Machine-learning estimates, not calculations

Calculations on one B atom in place of a host Ga atom next to one Ge atom in place of a host In atom in InGaZnO4 (space group P2/m) (an ordered alloy) with ML-estimated HSE06 yield a binding energy of the neutral pair of 0.03 eV.
Calculations on the Hf_Zn-S_O complex in B4 ZnO with ML-estimated HSE06 yield a fixed-charge binding energy for Hf_Zn(+2) + S_O(0) → Hf_Zn–S_O(+2) of -0.25 eV.